Surrogate-model predictions

ML-predicted HSE06 run on monoclinic HfO2, nearest-neighbor pair of P replacing a Hf atom and Na substituting for Hf finished: complex binding energy with E_F at mid-gap = 1.5 eV